R-3m KNdS2(10-14) on Im-3m W(110); ML-r²SCAN+rVV10 (remark: this method failed a lab check); ideal work of separation: 1.59 J/m^2
niobium cadmium carbide (Nb3CdC2) [P6_3/mmc], neutral Cd-site vacancy (VCd), cadmium chemical potential at its upper limit; ML-r2SCAN; defect formation energy: 1.94 eV